These calculated values have been blurred a little, so none is exact

HfO2 (Pca2_1), H in an interstitial position paired with H in an interstitial position; approximate HSE06; binding energy E_b for H_i^-1 + H_i^-1 ⇌ (H_i–H_i)^-2 (positive means attraction): 0.3 eV